Surrogate-model predictions for materials that may not exist (not simulated directly).

According to ML-DFT-HSE06, tetragonal IrOCu3 in No. 136 has an estimated band gap of 0.0 eV. At the ML-DFT-HSE06 level, triclinic C17H14N2O3 in No. 2 shows an estimated band gap of 3.1 eV. At the ML-DFT-HSE06 level, tetragonal PbSr3Sn2O4F4 in No. 99 shows an estimated band gap of 1.6 eV. According to ML-DFT-HSE06, monoclinic Ba2PbPtO6 in No. 12 has an estimated band gap of 1.6 eV. According to ML-DFT-HSE06, Sr6Zn11Ga2C26 in P-3m1 has an estimated band gap of 0.0 eV. According to ML-DFT-HSE06, orthorhombic La2NiO3F2 in No. 66 has an estimated band gap of 4.4 eV. According to ML-DFT-HSE06, triclinic C10H14ClMnN5O5 in No. 2 has an estimated band gap of 3.2 eV. According to ML-DFT-HSE06, tetragonal FrLi2Sc3O6 in No. 141 has an estimated band gap of 4.8 eV.